Surrogate-model predictions

formula  method  remark  W_sep [J/m^2]
Fm-3m Cu(111) on top of Fm-3m NaI(100)  ML-r²SCAN+rVV10  this method failed a lab check: work of separation  0.46
Im-3m Cr(110) on top of Pnma Fe3C(110)  ML-r²SCAN+rVV10  -  4.38
K(110)/wolframite-structured MgWO4(−111)  ML-r²SCAN+rVV10  this method failed a lab check: a work of adhesion's change between two substrates  0.73
Co(0001)/rutile-structured IrO2(110)  ML-r²SCAN+rVV10  this method has passed no lab check, and failed one on pairs that react  2.96
I-42d ZnGeAs2(101) on top of I-42d CuGaSe2(101)  ML-r²SCAN+rVV10  -  0.68
Pnnm FeSe2(010) on top of Pnma LaYO3(001)  ML-r²SCAN+rVV10  -  0.87
P4/mmm MnPt(101) on top of I41/amd Sn(100)  ML-r²SCAN+rVV10  -  2.2
Pm-3m ScPd3(100) on top of P63/mmc Os(0001)  ML-r²SCAN+rVV10  -  4.3